# Surrogate-model predictions for possibly hypothetical materials

* Mn3Ni4H (I4/mmm, No. 139): ML-r2SCAN predicted band gap 0.00 eV
* Rb3Ti10Ag9Pd3O30 (P312, No. 149): ML-r2SCAN predicted band gap 1.10 eV
* ThZr2F12 (C2/m, No. 12): ML-r2SCAN predicted band gap 6.48 eV
* Zr3V2In10 (P-1, No. 2): ML-r2SCAN predicted band gap 0.00 eV
* C9H14N4O4 (P21, No. 4): ML-r²SCAN+rVV10 predicted band gap 3.87 eV
* Cs2KPd3IrTe6 (R-3m): ML-r²SCAN+rVV10 predicted band gap 0.82 eV
* TaNbV10P12O48 (P-1, No. 2): ML-r²SCAN+U predicted band gap 0.75 eV
* BaMgZnN2O8 (P21/c, No. 14): ML-r²SCAN+rVV10 predicted band gap 4.11 eV
* Sc9Co10Si5As6P4 (P-3m1, No. 164): ML-r²SCAN+rVV10 predicted band gap 0.00 eV
* MgZrMn4 (F-43m, No. 216): ML-PBEsol predicted band gap 0.00 eV
* Sn(NO3)4 (P21/c): ML-r²SCAN+rVV10 predicted band gap 3.62 eV
* Nb8FeRh23 (P4/mmm, No. 123): ML-r2SCAN predicted band gap 0.00 eV
* La11Zn5Ge4C2 (R3): ML-r2SCAN predicted band gap 0.00 eV
* Ca4Cu2ZnSi5 (Pm): ML-r2SCAN predicted band gap 0.00 eV
* NdSi6Te8 (R-3): ML-r²SCAN+rVV10 (remark: 4f levels left out) predicted band gap 0.00 eV
* La9Sc7U7Si2O49 (P3, No. 143): ML-r2SCAN predicted band gap 2.04 eV
* Y2PbP (P4/nmm): ML-r2SCAN predicted band gap 0.00 eV
* Ba2InVO6 (Fm-3m, No. 225): ML-r²SCANh predicted band gap 2.90 eV
* HfScN (P3m1, No. 156): ML-r2SCAN predicted band gap 0.00 eV
* Y6Rh2Al (Immm): ML-r2SCAN predicted band gap 0.00 eV
* RbNa7LiBi2Sb (R-3m, No. 166): ML-r²SCAN+rVV10 predicted band gap 0.56 eV
* Ti4In4Si7 (I4/mmm, No. 139): ML-r2SCAN predicted band gap 0.00 eV
* CsMgMnSbO6 (P-1, No. 2): ML-r2SCAN predicted band gap 2.58 eV
* Ag2GaBO4 (Pc, No. 7): ML-r2SCAN predicted band gap 1.05 eV